Rough figures, taken from calculations and perturbed at random.

Using approximate r²SCAN+rVV10 with HSE06 band edges, we find that the n-type Schottky barrier for MgO(110) covered by Tl(0001) is about 2.95 eV.
For C substituting for As at the AlAs/GaAs(001) heterointerface (1.56×10¹⁴/cm²), the segregation energy from bulk GaAs expected from approximate r²SCAN is about -0.5 eV.
Estimated barrier height for holes going from the bottom layer to the top layer for InSe/WSe$_2$ bilayer (remark: this method failed a lab check: barrier for holes) (approximate r²SCAN+rVV10 with HSE06 band edges): about 1.3 eV.
In approximate HSE06, the pair binding energy for neutral pair from neutral constituents (isolated defects minus complex) associated with F on O's site next to Zr on Hf's site in monoclinic HfO2 (P21/c) is about 0.0 eV.
When O-vacancy-assisted migration of O-site F in monoclinic ZrO$_2$ (No. 14, +3 charge state) (remark: The guest and the vacancy have formal charges of one sign, so they may repel, and be kept together only by the definition) is treated with approximate r²SCAN, the ΔE$_m$ for migration in the (1 0 0) plane is about 1.04 eV.
Property: pair binding energy for neutral pair from neutral constituents (isolated defects minus complex); system: the O-H pair (O$_{i}$–H$_{i}$) in 4H-SiC; approximate HSE06 value: about 1.1 eV.
For a system consisting of Ge/Zn$_{0.8125}$Cd$_{0.1875}$S, strained to ZnS$_{0.75}$Te$_{0.25}$ (110) (remark: this method failed a lab check: barrier for electrons), the approximate HSE06+SOC barrier height for electrons going from the first layer to the second layer is about -0.12 eV.
The pair binding energy for neutral pair from neutral constituents (isolated defects minus complex) for the vacancy-Sn pair (VO–SnZn) in wurtzite ZnO (No. 186), according to approximate HSE06, is 0.9 eV.
Evaluating the charge-state transition level (4+/2+) referenced to the VBM for the N-Ge pair (NO–GeAl) in alpha-Al$_2$O$_3$ (No. 167) (remark: Ge_Al–N_O(+4) may not be converged) with approximate HSE06 gives about 0.33 eV.
For the Y-Ca pair (YZr–CaZr) in m-ZrO$_2$ (remark: the host may rearrange around Ca_Zr–Y_Zr(0); the host may rearrange around Ca_Zr–Y_Zr(-1)), we find the approximate PBE0 charge-state transition level (0/-) referenced to the VBM to be 1.39 eV.
For the ideal work of separation (W$_{sep}$) for a hexagonal MgB$_2$(10-11)/SiC(110) (F-43m) stack (remark: this method failed a lab check: work of separation), the approximate r²SCAN+rVV10 value is about 2.6 J m-2.
